{"compound": "monoclinic Y6P2TeS3", "space_group": "C2/m", "method": "ML-DFT-r2SCAN", "modulus of rigidity [GPa]": 54}
{"compound": "orthorhombic WBa2O5", "space_group": "Pnma", "method": "ML-r²SCAN+rVV10", "K_0 [GPa]": 97}
{"compound": "cubic iridium (Ir)", "space_group": "Fm-3m", "system": "dilute-limit La incorporation", "method": "ML-DFT-r2SCAN", "solution energy E_sol (elemental solute reference) [eV]": 1.8}
{"compound": "KNd2CuS4", "space_group": "Cmcm", "method": "ML-r²SCAN+rVV10, without spin-orbit coupling, averaged at 300 K, over all directions", "average hole effective mass [m_e]": 1.4}
{"compound": "SrCa3GeSi", "space_group": "R-3m", "system": "(0001) surface", "method": "ML-RPBE", "adsorption energy of CO calculated with the RPBE functional [eV]": -0.6}
{"compound": "tetragonal Sn2ZnSiO5", "space_group": "I4mm", "method": "ML-r²SCAN+rVV10", "K_0 [GPa]": 62}
{"compound": "(-112)-oriented triclinic In3AlCa2S8 surface", "space_group": "P-1", "method": "ML-r²SCAN+rVV10", "VBM depth below vacuum [eV]": 6.0}
{"compound": "(10-11)-oriented rhombohedral NiSc2O surface", "space_group": "R-3m", "method": "ML-DFT-PBEsol", "surface energy [J m-2]": 1.4}